Machine-learning estimates, not calculations

crystal & symmetry & system & theory & result \\
\hline
NiSi2 & Fm-3m & Mo_Si + V_Si complex, fluorite-type & ML-r2SCAN & energy barrier for diffusion (excluding formation) 1.99 eV \\
NiSi & Pnma & Mg on Si moving with a neighbouring V_Si, orthorhombic & ML-estimated r2SCAN & rate-limiting migration barrier 1.84 eV \\
BAs & F-43m & Ge interstitial, q = 0, zinc-blende & estimated r2SCAN & kinetic barrier to long-range diffusion 1.38 eV \\
MgO & - & Co interstitial in the +2 charge state, rock-salt & ML-estimated r2SCAN & migration barrier 0.57 eV \\
CaF2 & - & N_F with a neighbouring V_F with charge -1, fluorite-type & ML-estimated r2SCAN & migration barrier 1.47 eV \\
HfO2 & P21/c & N interstitial carrying total charge +3, monoclinic & ML-predicted r2SCAN & hopping barrier for long-range diffusion 1.87 eV \\
BN & - & Pt in interstitial configuration [+1], zinc-blende & ML-r2SCAN & migration barrier 1.46 eV \\
BeO & P63mc & Ti(Be) diffusing via V(Be) with charge -2, wurtzite & surrogate r2SCAN & migration barrier 2.17 eV \\
InP & F-43m & W migration by the vacancy mechanism, zinc-blende, on In's site, paired with a vacancy of In, charge 0 & ML-estimated r2SCAN & migration energy 2.14 eV \\
zinc-blende GaP & - & vacancy-mediated F_P (V_P partner) carrying total charge -1 & ML-HSE06 & activation energy for migration 2.69 eV \\
fcc Cu & - & Hf(Cu) diffusing via V(Cu) & estimated r2SCAN & diffusion barrier 0.9 eV \\
Cu2O & Pn-3m & As_int in the +1 charge state, cuprite & ML-HSE06 & migration barrier 0.62 eV \\
3C-SiC & - & diffusing Ti interstitials in the +2 charge state & ML-r2SCAN & long-range migration barrier 2.37 eV \\
AlN & P63mc & S substituting N and migrating via a N vacancy with charge +4, wurtzite & surrogate r2SCAN & migration barrier 2.83 eV \\
LaAlO3 & R-3c & interstitial S atoms in charge state 0, rhombohedral & estimated r2SCAN & migration enthalpy 1.25 eV \\
TiN & - & vacancy-mediated Ba_N (V_N partner), rock-salt & surrogate r2SCAN & activation energy for migration 3.97 eV \\
Co & - & vacancy-mediated O_Co (V_Co partner), hcp & estimated r2SCAN & rate-limiting migration barrier 0.77 eV \\
GaN & - & interstitial Zr atoms [+2], wurtzite & ML-estimated r2SCAN & rate-limiting migration barrier 1.62 eV \\
Al2O3 & C2/m & Nb migration by the vacancy mechanism, θ-phase, on Al's site, paired with a vacancy of Al, charge -1 & surrogate r2SCAN & kinetic barrier to long-range diffusion 2.78 eV \\
bcc Nb & - & Pt substituting Nb and migrating via a Nb vacancy & estimated r2SCAN & migration barrier 1.38 eV \\
WSe2 & P63/mmc & hafnium migration by the interstitial mechanism, bulk 2H, charge +1 & ML-estimated HSE06 & migration barrier 1.85 eV \\
bixbyite Sc2O3 & - & Fe(i)^+2 & surrogate r2SCAN & migration barrier 1.5 eV \\
fluorite-type CoSi2 & - & I on the Co site paired with a Co vacancy & ML-predicted r2SCAN & hopping barrier for long-range diffusion 2.87 eV \\
ZnTe & - & N(i), q = -3, zinc-blende & estimated r2SCAN & diffusion barrier 1.39 eV \\